Surrogate-model predictions

## θ-Al2O3, nearest-neighbour configuration of C occupying one O site and substitutional C on the O site
ML-estimated HSE06 results
remark: shallow levels aren't counted
ε(+2/+1) − E_V: 2.68 eV

## hafnon, HfSiO4, S replacing an O atom paired with Y substituting for Hf
ML-HSE06 results
remark: shallow levels aren't counted
+1/-1 level relative to the VBM: 2.04 eV

## β-Ga2O3, La at a Ga site next to a Ni interstitial
surrogate HSE06 results
Fermi-level-dependent binding energy at the host's own trapped hole's level: -0.18 eV

## zinc-blende InP, Ga on P's site next to Y on In's site
ML-predicted HSE06 results
defect-pair binding energy for Ga_P(+1) + Y_In(0) → Ga_P–Y_In(+1): 0.22 eV

## bixbyite In2O3, complex of C substituting for In and a Na_In substitution
ML-estimated HSE06 results
remark: shallow levels aren't counted
+3/+2 charge-state transition energy above the VBM: 0.01 eV

## wurtzite ZnO in P63mc, Ta replacing a Zn atom beside Mg in place of one Zn atom
estimated HSE06 results
binding energy (positive if they attract) (Mg_Zn(0) + Ta_Zn(+3) → Mg_Zn–Ta_Zn(+3)): 0 eV

## 4H-SiC, substitutional Te on the Si sublattice next to a H interstitial
ML-HSE06 results
energy released by the reaction Te_Si(0) + H_i(-1) → Te_Si–H_i(-1): 0.52 eV

## rhombohedral LaAlO3, substitutional Cd on the La site next to the O monovacancy
ML-estimated HSE06 results
binding energy of the pair in charge state +1: 0.77 eV

## orthorhombic Si2N2O, complex of chlorine replacing a nitrogen atom and iron substituting for silicon
ML-HSE06 results
binding energy for Cl_N(+2) + Fe_Si(-1) → Cl_N–Fe_Si(+1): 2.32 eV

## polar orthorhombic HfO2 in Pca21, substitutional Ag on the Hf site with the H_i defect as its nearest neighbour
surrogate HSE06 results
remark: shallow levels aren't counted
transition level above valence band (0/-1): 1.44 eV

## wurtzite GaN, complex of Ag on the Ga site and S in place of one N atom
ML-HSE06 results
binding energy for Ag_Ga(-2) + S_N(+1) → Ag_Ga–S_N(-1): 1.41 eV

## hexagonal BN, Se on N's site next to interstitial Fe
ML-predicted HSE06 results
complex binding energy, Se_N(+1) + Fe_i(0) → Se_N–Fe_i(+1): 0.52 eV

## α-quartz SiO2, complex of one F atom in an interstitial position and one Li atom in place of a host Si atom at nearest-neighbour separation
ML-HSE06 results
remark: shallow levels aren't counted
0/-1 level, VBM-referenced: 2.59 eV

## GaAs in F-43m, interstitially diffusing W with charge +3, zinc-blende
ML-HSE06 results
long-range migration barrier: 1.66 eV

## HfZrO4 in Pc, Sc_Hf substitutional defect and the Be-on-Zr substitution side by side, an ordered alloy
surrogate HSE06 results
binding energy (positive if they attract) (Fermi level at mid-gap): -0.16 eV

## rutile GeO2, Pt in interstitial configuration with charge 0
ML-r2SCAN results
migration barrier: 0.81 eV

## zinc-blende ZnS, Ca on Zn's site next to Ga on Zn's site
ML-HSE06 results
remark: shallow levels aren't counted
+1/-1 transition level relative to the CBM (downward): 0.27 eV

## diamond cubic Si, Mn at an interstitial site paired with an interstitial K atom at nearest-neighbour distance
ML-predicted HSE06 results
remark: shallow levels aren't counted
transition level above valence band (+2/+1): 0.68 eV

## BAs in F-43m, interstitial Ge diffusion, zinc-blende, charge 0
surrogate HSE06 results
diffusion barrier: 1.52 eV

## diamond, Sc on C's site next to interstitial Cu
estimated HSE06 results
binding energy (attraction positive) for Sc_C(-1) + Cu_i(+1) → Sc_C–Cu_i(0): 2.32 eV

## InGaZnO4 in P2/m, Y_In-Zr_In complex, an ordered alloy
surrogate HSE06 results
binding energy (positive if they attract) (between neutral defects): 0.14 eV

## wurtzite AlN, Mo_Al-N_i pair
estimated HSE06 results
binding energy (positive if they attract) (Mo_Al(0) + N_i(-1) → Mo_Al–N_i(-1)): 1.6 eV

## Si3N4 in P63/m, B on interstitial sites [0], β-phase
ML-predicted r2SCAN results
rate-limiting migration barrier: 1.07 eV

## diamond-cubic Ge in Fd-3m, vanadium (V, which isn't a vacancy) on Ge's site next to interstitial Li
ML-predicted HSE06 results
Eb (energy released on pairing) for (vanadium(Ge)-Liᵢ)²⁺ formed from vanadium(Ge)⁺ + Liᵢ⁺: -0.08 eV

## zinc-blende GaSb, Sn interstitial [+1]
ML-r2SCAN results
long-range migration barrier: 0.93 eV

## hexagonal La2O3, complex of Se in place of one O atom and Zr replacing a La atom
ML-predicted HSE06 results
reaction energy gain for Se_O(+6) + Zr_La(+1) → Se_O–Zr_La(+7): 0.34 eV

## Cu2O in Pn-3m, substitutional C on the O site next to the V_Cu defect
surrogate HSE06 results
binding energy for all-neutral constituents: 1.24 eV

## wurtzite BeO, complex of In on the Be site and a Be vacancy
surrogate HSE06 results
complex binding energy, In_Be(+1) + v_Be(+1) → In_Be–v_Be(+2): 0.14 eV

## monoclinic ZrO2, single Sc atom replacing Zr paired with an extra Li atom between lattice sites at nearest-neighbour distance
surrogate HSE06 results
binding energy (positive if they attract) (Sc_Zr(-1) + Li_i(+1) → Sc_Zr–Li_i(0)): 0.48 eV

## bixbyite Sc2O3, W-on-Sc substitution with Sc at an interstitial site as its nearest neighbour
surrogate HSE06 results
remark: shallow levels aren't counted
+2/+1 charge-state transition energy above the VBM: 4.17 eV

## ZrSiO4 in I41/amd, substitutional manganese on the silicon sublattice beside chlorine substituting for oxygen
estimated HSE06 results
remark: shallow levels aren't counted
ε(0/-1) − E_V: 3.6 eV

## CaF2, substitutional Cl on the F sublattice diffusing with a F vacancy [-1], fluorite-type
ML-r2SCAN results
long-range migration barrier: 3.12 eV